Estimates for ideal, clean interfaces

Ce (001) in contact with TaN-terminated Ta2N (−12−11) | ML-estimated r²SCAN+rVV10 (remark: this method has passed no lab check, and failed one on pairs that react) | separation work 2.85 J/m^2